## MgCdBe₂Te₄ (space group P4/mnc)
ML-r²SCAN+rVV10 results
conduction-band effective mass: 0.41 m_e

## FrSbO2 (space group P3121)
ML-r²SCAN results
conduction-band effective mass: 0.97 m_e

## NaLi₅BeTe₄ (space group C2/c)
ML-r²SCAN+rVV10 results
conduction-band effective mass: 0.54 m_e

## Cr₃Fe₈Ni₉O₂₃F₅ (space group P-1)
ML-r²SCAN+U results
conduction-band effective mass: 9.7 m_e

## HgZnInOF₅ (space group P2₁/c)
ML-r²SCAN+rVV10, without spin-orbit coupling, over all directions results
conduction-band effective mass: 0.41 m_e

## SiBO2N (space group Ima2)
ML-r²SCAN results
conduction-band effective mass: 0.68 m_e

## Sr2GaP2H (space group Pnma)
ML-r²SCAN results
conduction-band effective mass: 0.46 m_e

## N₁₂H₁₂F₄O₈Mg (space group P-1)
ML-r²SCAN+rVV10 results
conduction-band effective mass: 14.3 m_e

## C₆H₁₈N₄O₇S₂ (space group P-1)
ML-r²SCAN+rVV10 results
conduction-band effective mass: 9.4 m_e

## MgTiBeCoO₆ (space group C222₁)
ML-r²SCAN+U results
conduction-band effective mass: 7.0 m_e

## C17H12BrCl4NO2 (space group P21)
ML-r²SCAN+rVV10 results
conduction-band effective mass: 7.7 m_e

## YF2Te3 (space group C2/m)
ML-r²SCAN+rVV10 results
conduction-band effective mass: 0.37 m_e

## C₄H₁₃N₃TaO₆V₂ (space group P-1)
ML-r²SCAN+rVV10 results
conduction-band effective mass: 16.4 m_e

## gallium borate (space group Pnma)
ML-r²SCAN results
conduction-band effective mass: 0.48 m_e

## Lu2Ge2O5Se2 (space group P1)
ML-r²SCAN results
conduction-band effective mass: 0.41 m_e

## Ag2Hg2S3O12 (space group P21/c)
ML-r²SCAN results
conduction-band effective mass: 0.56 m_e

## N18H12Br2O2 (space group P21)
ML-r²SCAN+rVV10 results
conduction-band effective mass: 7.5 m_e

## C3H9AlCl3P (space group P3c1)
ML-r²SCAN+rVV10 results
conduction-band effective mass: 1.06 m_e

## NiGaF₆ (space group R-3)
ML-r²SCAN+U results
conduction-band effective mass: 12.7 m_e

## Sr₂Sc₂O₅ (space group R-3m)
ML-r²SCAN+rVV10 results
conduction-band effective mass: 0.97 m_e

## Ca5N2Se2 (space group C2/m)
ML-r²SCAN results
conduction-band effective mass: 0.37 m_e

## Mn₆Fe₅Bi₃O₂₀ (space group R3m)
ML-r²SCAN+U results
conduction-band effective mass: 2.9 m_e

## Bi2CdSnO6 (space group Pbcn)
ML-r²SCAN results
conduction-band effective mass: 0.67 m_e

## KAl2(SO4)2F·4H2O (space group Pba2)
ML-r²SCAN+rVV10 results
conduction-band effective mass: 0.52 m_e

## MgCdTe2 (space group P-4m2)
ML-r²SCAN+rVV10 results
conduction-band effective mass: 0.163 m_e

## Cs2CuUS4 (space group P2/m)
ML-r²SCAN+rVV10 results
conduction-band effective mass: 5.8 m_e

## Sc₃TiO₆ (space group Cm)
ML-r²SCAN results
conduction-band effective mass: 3.4 m_e

## La3NSe3 (space group Pnma)
ML-r²SCAN+rVV10 results
conduction-band effective mass: 0.61 m_e

## LaYSe₃ (space group P2₁/m)
ML-r²SCAN+rVV10 results
conduction-band effective mass: 0.48 m_e

## H₃Mg(CO₃)₂Cl (space group Fd-3)
ML-r²SCAN results
conduction-band effective mass: 6.0 m_e

## Ca₂Cu₃F₁₀ (space group C2/m)
ML-r²SCAN results
conduction-band effective mass: 23.8 m_e

## MgAlCu₂SiBO₇ (space group P2₁)
ML-r²SCAN results
conduction-band effective mass: 0.61 m_e